Predictions of a model fitted to DFT.

crystal & space group & theory & predicted band gap [eV] \\
\hline
ScPd2Sn & Fm-3m & ML-r2SCAN & 0.0 \\
MgCd2Hg3Te6 & C2, monoclinic & ML-r2SCAN & 0.7 \\